amorphous Tm0.9Mg0.1O1.45 in contact with MoTe2 monolayer | ML-r²SCAN with hybrid band edges (remark: a learned potential made the glass; this method failed a lab check; 4f levels left out) | CBO (Tm0.9Mg0.1O1.45 relative to MoTe2): 2.68 eV
amorphous Ga0.6Al0.4O0.91N0.39 in contact with WS2 monolayer | ML-r²SCAN with hybrid band edges (remark: a learned potential made the glass; this method failed a lab check) | CBO (Ga0.6Al0.4O0.91N0.39 relative to WS2): 0.42 eV
amorphous P0.8Tb0.2O2.3 in contact with GaN | ML-r²SCAN with hybrid band edges (remark: a learned potential made the glass; this method failed a lab check; 4f levels left out) | CBO (P0.8Tb0.2O2.3 relative to GaN): 4.58 eV
amorphous HfxSi1−xO2 (x = 0.7) in contact with InGaSb2 | ML-r²SCAN with hybrid band edges (remark: a learned potential made the glass; this method failed a lab check) | CBO (Hf0.7Si0.3O2 relative to InGaSb2): 3.37 eV
amorphous Sc0.5B0.5O0.33N0.78 in contact with GaN | ML-r²SCAN with hybrid band edges (remark: a learned potential made the glass; this method failed a lab check) | CBO (Sc0.5B0.5O0.33N0.78 relative to GaN): 1.54 eV
amorphous Ga2Zn2O5 in contact with WSe2 monolayer | ML-r²SCAN with hybrid band edges (remark: a learned potential made the glass; this method failed a lab check) | CBO (Ga2Zn2O5 relative to WSe2): -0.35 eV
amorphous Al0.6Er0.4O1.5 on SiGe | ML-r²SCAN with hybrid band edges (remark: a learned potential made the glass; this method failed a lab check; 4f levels left out) | CBO (Al0.6Er0.4O1.5 relative to SiGe): 2.21 eV
amorphous Y2Si2O7 in contact with 4H-SiC | ML-r²SCAN with hybrid band edges (remark: a learned potential made the glass; this method failed a lab check) | CBO (Y2Si2O7 relative to 4H-SiC): 1.56 eV
amorphous SixHf1−xO2 (x = 0.9) in contact with 3C-SiC | ML-r²SCAN with hybrid band edges (remark: a learned potential made the glass; this method failed a lab check) | CBO (Si0.9Hf0.1O2 relative to 3C-SiC): 3.64 eV
amorphous Al0.5Zr0.5O1.27N0.32 on monolayer WSe2 | ML-r²SCAN with hybrid band edges (remark: a learned potential made the glass; this method failed a lab check) | CBO (Al0.5Zr0.5O1.27N0.32 relative to WSe2): 1.09 eV
amorphous La0.5Si0.5O1.27N0.32 on 4H-SiC | ML-r²SCAN with hybrid band edges (remark: a learned potential made the glass; this method failed a lab check) | CBO (La0.5Si0.5O1.27N0.32 relative to 4H-SiC): 1.40 eV
amorphous La0.8Sm0.2O1.5 in contact with Si | ML-r²SCAN with hybrid band edges (remark: a learned potential made the glass; this method failed a lab check; 4f levels left out) | CBO (La0.8Sm0.2O1.5 relative to Si): 1.73 eV
amorphous Sr0.7Hf0.3O1.3 on monolayer MoS2 | ML-r²SCAN with hybrid band edges (remark: a learned potential made the glass; this method failed a lab check) | CBO (Sr0.7Hf0.3O1.3 relative to MoS2): 3.43 eV
amorphous Ta0.8Si0.2O2.4 on Si | ML-r²SCAN with hybrid band edges (remark: a learned potential made the glass; this method failed a lab check) | CBO (Ta0.8Si0.2O2.4 relative to Si): 0.69 eV
amorphous Ge0.9Sc0.1O1.95 in contact with GaN | ML-r²SCAN with hybrid band edges (remark: a learned potential made the glass; this method failed a lab check) | CBO (Ge0.9Sc0.1O1.95 relative to GaN): 1.05 eV
amorphous Ta0.9Mg0.1O2.35 in contact with GaN | ML-r²SCAN with hybrid band edges (remark: a learned potential made the glass; this method failed a lab check) | CBO (Ta0.9Mg0.1O2.35 relative to GaN): 1.34 eV